{"compound": "AuIn2/ZnO(000-1) interface", "method": "ML-r2SCAN with HSE06 band edges", "remark": "this method failed a lab check", "n-type barrier height [eV]": 0.43}
{"compound": "ZrH/GaP(001) interface", "method": "ML-r2SCAN with HSE06 band edges", "remark": "this method failed a lab check", "n-type barrier height [eV]": 1.01}
{"compound": "Pd5In3/ZnO(000-1) interface", "method": "ML-r2SCAN with HSE06 band edges", "remark": "this method failed a lab check", "n-type barrier height [eV]": 0.44}
{"compound": "Mo2B/Si(110) interface, with segregated Ca", "method": "ML-r2SCAN with HSE06 band edges", "remark": "this method failed a lab check", "n-type barrier height [eV]": 0.31}